The numbers that follow are not calculations or measurements: all are machine-learned estimates of what the specified method would give. Some random noise has been added.

Result for a vacancy whose nearest neighbours include one Sn and three Al in Ge (Fd-3m) (remark: all defects neutral), ML-predicted HSE06 level, total cluster binding energy: 1.81 eV.
With exchange and correlation described by ML-predicted HSE06, the neutral complex binding energy for an interstitial Mo atom immediately neighbouring a single Pt atom replacing Ge in germanium is 1.7 eV.
The pair binding energy that ML-predicted HSE06 assigns to the Fe-on-Ge substitution next to an empty Ge lattice site in SiGe, ordered as zinc blende (the real alloy is random) (remark: all defects neutral) is 0.21 eV.
The entry for the nearest-neighbour configuration of an interstitial W atom and one Sb atom in place of a host Ge atom in SiGe, ordered as zinc blende (the real alloy is random) records the ML-predicted HSE06 pair binding energy (neutral charge states, negative if unbound) as about 0.44 eV.
For the pair binding energy (neutral charge states, negative if unbound) of the nearest-neighbour configuration of Na at an interstitial site and the S_Ge substitutional defect in SiGe (F-43m), ML-predicted HSE06 yields about 0.93 eV.
The short answer is that the ML-predicted HSE06 pair binding energy (energy of the isolated neutral defects minus that of the neutral pair) for a complex of N substituting for Ge and interstitial Zn at nearest-neighbour separation in SiGe (F-43m) is about 2.74 eV.
Modelling SiGe with a single Fe atom replacing Ge sitting right next to Sn on the Si sublattice with ML-predicted HSE06, one finds that the binding energy (separated minus paired, all defects neutral) is -0.27 eV.
The ML-predicted HSE06 data give the pair binding energy for a single Pt atom replacing Si directly beside the Cu interstitial in SiGe, ordered as zinc blende (the real alloy is random) (remark: all defects neutral) as 1.9 eV.
Estimated binding energy (energy released when two neutral defects form a neutral pair) for W substituting for Si and Au at an interstitial site side by side in SiGe (F-43m) (ML-predicted HSE06): about 2.71 eV.
In the ML-predicted HSE06 description of a pair of adjacent defects in SiGe comprising interstitial Fe and one Ga atom in place of a host Ge atom, the neutral complex binding energy is 1.3 eV.
For a monovacancy with two Be substituted in its first shell in germanium after capturing the Cu interstitial, we find the ML-predicted HSE06 trapping energy (energy released when the neutral cluster binds one more neutral interstitial) to be 2.7 eV.
The ML-predicted HSE06 defect-pair binding energy (all species neutral, positive for attraction) for a single H interstitial directly beside interstitial Au in SiGe (F-43m) is about 1.8 eV.
As for a single Pd interstitial and Ru occupying one Si site on neighbouring sites in silicon, the binding energy (drop in energy from two distant neutral defects to one neutral pair) with ML-predicted HSE06 comes out at 1.6 eV.
Evaluating the neutral-pair binding energy (positive when the pair is more stable than its separate neutral parts) for SiGe with the Cu-on-Si substitution sitting right next to the Co_Si substitutional defect with ML-predicted HSE06 gives 0.7 eV.
The ML-predicted HSE06 prediction for the pair binding energy (energy of the isolated neutral defects minus that of the neutral pair) of W at an interstitial site and interstitial B side by side in Ge is 2.25 eV.
